# Estimates from a network trained on simulations for known or invented materials

Formula, Theory, Remark, Barrier height Φ_Bn [eV]
interface between NbRh3 and ZnTe(001), ML-r2SCAN with HSE06 band edges, this method failed a lab check, 1.44
interface between Zr2Ga and GaP(110), ML-r2SCAN with HSE06 band edges, this method failed a lab check, 1.08
MoRh3 on CdSe(0001), ML-r2SCAN with HSE06 band edges, this method failed a lab check, -0.22
interface between NbCo2 and ZnO(0001), ML-r2SCAN with HSE06 band edges, this method failed a lab check, -0.70
interface between Ti3SiC2 and Ge(111), ML-r2SCAN with HSE06 band edges, this method failed a lab check, 0.52
VSi2 on diamond(111), ML-r2SCAN with HSE06 band edges, this method failed a lab check, 4.13
"interface between PdSn4 and Si(111), with interfacial F", ML-r2SCAN with HSE06 band edges, this method failed a lab check, 0.63
interface between Sc3RuC4 and ZnS(001), ML-r2SCAN with HSE06 band edges, this method failed a lab check, 0.75
Zr2Pd on 3C-SiC(110), ML-r2SCAN with HSE06 band edges, this method failed a lab check, 0.41
ScIr2 on CdSe(000-1), ML-r2SCAN with HSE06 band edges, this method failed a lab check, -0.04
Pt3In on AlSb(001), ML-r2SCAN with HSE06 band edges, this method failed a lab check, 1.01
interface between Rh2Sb and InAs(100), ML-r2SCAN with HSE06 band edges, this method failed a lab check, -0.32
interface between PdCu3 and 6H-SiC(000-1), ML-r2SCAN with HSE06 band edges, this method failed a lab check, 1.07
"interface between YTe and Si(110), with interfacial Al", ML-r2SCAN with HSE06 band edges, this method failed a lab check, 0.56
interface between V3Si and c-BN(110), ML-r2SCAN with HSE06 band edges, this method failed a lab check, 3.08
interface between YCo3 and ZnO(0001), ML-r2SCAN with HSE06 band edges, this method failed a lab check, -0.51
ZrAg on Ge(111), ML-r2SCAN with HSE06 band edges, this method failed a lab check, 0.47
interface between Mo2N and ZnO(000-1), ML-r2SCAN with HSE06 band edges, this method failed a lab check, 0.28
"RuO2 on Si(110), with segregated P", ML-r2SCAN with HSE06 band edges, this method failed a lab check, 0.36
interface between Pd and GaN(0001), ML-r2SCAN with HSE06 band edges, this method failed a lab check, 1.47
interface between YNi5 and Ge(100), ML-r2SCAN with HSE06 band edges, this method failed a lab check, 0.41
interface between PdTe and diamond(111), ML-r2SCAN with HSE06 band edges, this method failed a lab check, 4.01
V on AlGaN2(000-1), ML-r2SCAN with HSE06 band edges, this method failed a lab check, 1.44
interface between LaOs2 and GaN(0001), ML-r2SCAN with HSE06 band edges, this method failed a lab check, 0.33